Surrogate-model predictions for known or invented materials:

With ML-r2SCAN, we obtain for the ZrC–ZnS (110) interface an interface energy of 0.02 J/m². With ML-r2SCAN, we obtain for the LaSi–Ga2AsP (001) interface an interface energy of -0.71 J/m².